formula & space group & case & method & antisite pair formation energy (nearby sites) [eV] \\
\hline
Sn(SO$_{3}$)$_{2}$ (stannic sulfite) & P2$_{1}$/c & oxygen–sulfur anti-site defect pair, charge: 0 & ML-r²SCAN & 5.27 \\
TaFe$_{2}$B$_{4}$ & Immm & iron–tantalum anti-site defect pair, charge: 0 & ML-r²SCAN & 2.16 \\
Na2SeS4 & Pnma & Se and Na on each other's sites, charge: 0 & ML-r²SCAN+rVV10 & 1.76 \\
Zr$_{5}$MnSb$_{3}$ & P6$_{3}$/mcm & manganese–antimony anti-site defect pair, charge: 0 & ML-r²SCAN & 1.54 \\
Sc$_{2}$Ge$_{2}$O$_{7}$ (scandium digermanate) & P4$_{1}$2$_{1}$2 & germanium–scandium anti-site defect pair, charge: 0 & ML-r²SCAN & 2.47 \\
Ti$_{3}$ScN & Pm$\bar{3}$m & scandium–titanium anti-site defect pair, charge: 0 & ML-r²SCAN & 0.55 \\
Lu$_{6}$Ge$_{4}$O$_{17}$ & P2/c & germanium–lutetium anti-site defect pair, charge: 0 & ML-r²SCAN & 2.91 \\
CoC$_{2}$S$_{4}$ & Fd$\bar{3}$m & cobalt–carbon anti-site defect pair, charge: 0 & ML-r²SCAN & 2.40 \\
MgRuSi$_{2}$ & Cmcm & ruthenium–silicon anti-site defect pair, charge: 0 & ML-r²SCAN & 2.33 \\
CoPd2Pt5 & Fmmm & Pt and Pd on each other's sites, charge: 0 & ML-r²SCAN & 0.03 \\
Zr5Ge4 & R3 & Ge and Zr on each other's sites, charge: 0 & ML-r²SCAN & 4.26 \\
IrAl & Cmcm & aluminum–iridium anti-site defect pair, charge: 0 & ML-r²SCAN & 3.16 \\
antiperovskite Y$_{3}$SnC & - & tin–yttrium anti-site defect pair, charge: 0 & ML-r²SCAN & 6.25 \\
Mn2FeY3 & P4/mmm & Fe and Mn on each other's sites, charge: 0 & ML-r²SCAN & 0.00 \\
ZrAu$_{8}$C$_{7}$ & R$\bar{3}$m & gold–zirconium anti-site defect pair, charge: 0 & ML-r²SCAN & 3.10 \\
LaTiO$_{3}$ (lanthanum titanium trioxide) & Pnma & lanthanum–titanium anti-site defect pair, charge: 0 & ML-r²SCAN+U & 4.21 \\
Nb$_{2}$PS$_{10}$ & P2$_{1}$2$_{1}$2 & phosphorus–sulfur anti-site defect pair, charge: 0 & ML-r²SCAN+rVV10 & 3.08 \\
Li$_{2}$ZnSnS$_{4}$ & Pmn2$_{1}$ & tin–lithium anti-site defect pair, charge: 0 & ML-r²SCAN & 2.04 \\
Na$_{2}$Sb$_{7}$AsSe$_{13}$ & P2$_{1}$/c & antimony–selenium anti-site defect pair, charge: 0 & ML-r²SCAN+rVV10 & 1.64 \\
AgMg2InS4 & I-42m & In and Mg on each other's sites, charge: 0 & ML-r²SCAN & 0.31 \\
Al$_{3}$GaFe$_{4}$Os$_{2}$ & P4$_{2}$/mnm & osmium–aluminum anti-site defect pair, charge: 0 & ML-r²SCAN & 1.20 \\
Ba$_{4}$Ce$_{3}$O$_{10}$ & I4/mmm & barium–cerium anti-site defect pair, charge: 0 & ML-r²SCAN & 2.84 \\
BaCa$_{7}$Si$_{7}$O$_{22}$ & Pnma & calcium–silicon anti-site defect pair, charge: 0 & ML-r²SCAN & 4.25 \\
Sc$_{3}$GaO$_{6}$ & R$\bar{3}$ & gallium–scandium anti-site defect pair, charge: 0 & ML-r²SCAN & 0.78 \\